Ca2ScSbN4 [P2/c], Sc vacancy | ML-DD-RSH-CAM (remark: further charges may be stable) | transition level above valence band (0/-1): 1.04 eV
Cl3 Rb1 Sr1 [Pnma], Sr antisite on the Rb site | ML-HSE06 (remark: further charges may be stable) | transition level above valence band (0/-1): 6.72 eV
Er1 Ga1 Te3 [R3m], W atom occupying an Er lattice site | ML-r2SCAN+rVV10 with HSE06 band edges (remark: further charges may be stable; 4f levels left out) | transition level above valence band (0/-1): 0.83 eV
La2Cu2O2TeS [P4mm], Ga on Te's site | ML-HSE06 (remark: further charges may be stable) | transition level above valence band (0/-1): 0.83 eV
Rh1 Sb1 Se1 [P2<sub>1</sub>3], S atom occupying a Se lattice site | ML-HSE06 (remark: further charges may be stable) | transition level above valence band (0/-1): 1.40 eV
Ga2 Se1 Si1 [I-42d], Sn atom occupying a Ga lattice site | ML-DD-RSH-CAM (remark: further charges may be stable) | transition level above valence band (0/-1): 1.65 eV
ordered In<sub>0.25</sub>Al<sub>0.75</sub>Sb [P-43m], C atom occupying a Sb lattice site | ML-HSE06 (remark: further charges may be stable) | transition level above valence band (0/-1): 0.05 eV
ordered AgInSe<sub>0.5</sub>S<sub>1.5</sub> [C2], N atom occupying a Se lattice site | ML-HSE06 (remark: further charges may be stable) | transition level above valence band (0/-1): 0.51 eV
Al1 As4 Sc3 [I-42m], Ni atom occupying an Al lattice site | ML-r2SCAN with HSE06 band edges (remark: further charges may be stable) | transition level above valence band (0/-1): 0.53 eV
P14 Sn1 Zn1 [Pnma], N atom occupying a P lattice site | ML-r2SCAN with HSE06 band edges (remark: further charges may be stable) | transition level above valence band (0/-1): 1.84 eV
Ag3 Br1 O3 Se1 [Pmm2], Ag vacancy defect | ML-HSE06 (remark: further charges may be stable) | transition level above valence band (0/-1): 0.31 eV
ordered Cd<sub>0.25</sub>Zn<sub>0.75</sub>Se [P-43m], Br atom occupying a Se lattice site | ML-r2SCAN with HSE06 band edges (remark: further charges may be stable) | transition level above valence band (0/-1): 2.35 eV
cobalt diphosphide [P2<sub>1</sub>/c], N atom occupying a P lattice site | ML-r2SCAN with HSE06 band edges (remark: further charges may be stable) | transition level above valence band (0/-1): 0.66 eV
Li2 Mg1 S4 Si1 [Pmn2<sub>1</sub>], Si vacancy defect | ML-HSE06 (remark: further charges may be stable) | transition level above valence band (0/-1): 2.70 eV
tristrontium phosphate [R-3m], Li atom occupying a Sr lattice site | ML-DD-RSH-CAM (remark: further charges may be stable) | transition level above valence band (0/-1): 2.00 eV
ordered BeSn<sub>0.5</sub>Ge<sub>0.5</sub>As<sub>0.5</sub>P<sub>1.5</sub> [C2], Li atom occupying a Be lattice site | ML-HSE06 (remark: further charges may be stable) | transition level above valence band (0/-1): 0.03 eV